To the reader: each result here is what a machine-learned model estimates the named functional would give, not a calculation or measurement. Some random noise has been added.

System: an interstitial Cr atom at the interface of ZrSi on Si (110) (remark: an idealized interface); functional: ML-estimated DFT (r2SCAN); interface segregation energy (lowest-energy interface site minus semiconductor bulk site): about -2.36 eV.
We consider Ag (001) in contact with quartz-structured SiO₂ (0001) across an interface containing 1.3e15 atoms/cm² of F (remark: not checked against measurements), for which the ML-estimated DFT (r2SCAN) interfacial work of separation (both surfaces relaxed, impurity retained by the one that binds it more strongly) is 0.0 J/m2.
We report the ML-estimated r2SCAN+rVV10 relaxed separation work for a layer of CuAu (101) on a substrate of Ta₂C (01-11) with a sheet density of 1.9e14 C atoms per cm² sandwiched between them (remark: this method has passed no lab check, and failed one on pairs that react) as 2.8 J/m2.
Here the segregation energy for a single Pt interstitial in the interfacial region of ScPd₂Ga (relaxed from COD 1523491)/Si (001) (remark: an idealized interface) is given by ML-estimated DFT (r2SCAN) as -2.3 eV.
System: a vacancy of Zn next to Ag on In's site in InGaZnO4 (P2/m, an ordered alloy); functional: ML-estimated hybrid DFT (HSE06); binding energy (positive if they attract) (between neutral defects): 0.77 eV.
For the complex formed by a Be substitutional on Hf and an As substitutional on O in monoclinic HZO (Pc, modeled as an ordered alloy), the ML-estimated hybrid DFT (HSE06) E_bind for neutral pair from neutral constituents (energy released on pairing) is 3.7 eV.
Estimated binding energy (positive if they attract) (between neutral defects) for Ca_Ti–Alᵢ in rutile O₂Ti (ML-estimated hybrid DFT (HSE06)): 4.6 eV.
Estimated binding energy (positive if they attract) (between neutral defects) for a N-site vacancy complexed with an interstitial Zr atom in alpha-GaN (ML-estimated hybrid DFT (HSE06)): 2.1 eV.
Within the ML-estimated DFT (r2SCAN) approximation, the segregation energy per dopant atom for an interface between Hf₅Si₃ (Mn5Si3 type) and Ge (111) containing Cr at an interstitial site (remark: an idealized interface) takes the value -3.2 eV.
Note that the ML-estimated DFT (r2SCAN) dopant segregation energy for a single Na interstitial in the interfacial region of V₃Ge (relaxed from COD 1538974)/Ge (110) (remark: an idealized interface) is -1.7 eV.
Going by ML-estimated DFT (r2SCAN), the interfacial work of separation for a layer of Re (0001) on a substrate of TaN-terminated ε-TaN-structured TaN (11-21) with 1.2e15 Cl atoms per square centimetre sandwiched between them (remark: not checked against measurements) should be 1.7 J/m2.
In ML-estimated DFT (r2SCAN), the interface segregation energy (referenced to the dopant inside the semiconductor, negative if the best interface site attracts it) associated with P on a host lattice site at an interface site in the CaSi/Ge (110) stack (remark: an idealized interface) is -0.96 eV.
